Machine-learning estimates, not calculations

- YSi2(001) [I41/amd] on top of BeSe(110) [F-43m]: surrogate r2SCAN+rVV10 (remark: this method failed a lab check: work of separation) work of separation per unit area 0.3 J/m^2
- Pm-3m YPd3(100) on Pm-3m SrTl(110): surrogate r2SCAN+rVV10 work of separation per unit area 2.6 J/m^2
- HfO2(001) [P42/nmc] on top of AlGaN2(010) [Pmc21] [wurtzite (10-10)]: surrogate r2SCAN+rVV10 work of separation per unit area 1.7 J/m^2
- MgO(100) [Fm-3m] on top of Ag2BaS2(0001) [P-3m1]: surrogate r2SCAN+rVV10 work of separation per unit area 0.6 J/m^2